A fitted model's guesses for real and hypothetical materials (not first-principles results):

Within ML-r²SCAN, BeY3N3 (113) (space group P4/mmm) is found to have an E_surf of 1.38 J/m².